# Surrogate-model predictions for materials that may not exist (not calculations)

| formula | functional | remark | ΔEf [eV per atom] |
|---|---|---|---|
| a-Ge47Te18Se35 | ML-r2SCAN+rVV10 | a learned potential made the glass | -0.06 |
| amorphous Al45Sb23Se32 | ML-r2SCAN+rVV10 | a learned potential made the glass | -0.50 |